A fitted model's guesses for materials that may not exist (not simulated directly).

crystal	functional	remark	unrelaxed work of adhesion [J m-2]
crystalline Zr3Hf/amorphous Al2O3 gate stack, with 7 interfacial O atoms per nm²	ML-DFT-r2SCAN	a learned potential made the glass	2.36
Cr3Nb on amorphous ZrO2	ML-DFT-r2SCAN	a learned potential made the glass	3.29
crystalline CdTi/amorphous ZrO2 gate stack	ML-DFT-r2SCAN	a learned potential made the glass	3.08
crystalline MoTi/amorphous Al2O3 gate stack, with 7 interfacial O atoms per nm²	ML-DFT-r2SCAN	a learned potential made the glass	2.36
V3Ir on amorphous HfO2 with 7 O/nm² between them	ML-DFT-r2SCAN	a learned potential made the glass	3.41
Ta3Sb/amorphous ZrO2 gate stack	ML-DFT-r2SCAN	a learned potential made the glass	1.11
Au3Sb/amorphous HfO2 gate stack	ML-DFT-r2SCAN	a learned potential made the glass	0.50
Co3Y/amorphous HfSiO4 gate stack	ML-DFT-r2SCAN	a learned potential made the glass	2.14
crystalline TaNb/amorphous HfO2 gate stack, with 4.5 interfacial O atoms per nm²	ML-DFT-r2SCAN	a learned potential made the glass	3.00
W3Bi/amorphous ZrO2 gate stack	ML-DFT-r2SCAN	a learned potential made the glass	0.37
Cr3Ru/amorphous HfSiO4 gate stack	ML-DFT-r2SCAN	a learned potential made the glass	1.66
Sb3Ru/amorphous Al2O3 gate stack, with 7 interfacial O atoms per nm²	ML-DFT-r2SCAN	a learned potential made the glass	1.68